Properties predicted by machine learning for materials that may not exist

Crystal & Symmetry & Method & ε(0) \\
\hline
Ca5(PO4)3I & P63/m & ML-r2SCAN & 11.3 \\
Ag3PdCl7 & #8 & ML-r2SCAN & 10.6 \\
Tm2O2Te & #1 & ML-HSE06 & 17.0 \\
YV3InBi3O15 & #25 & ML-r2SCAN & 31.0 \\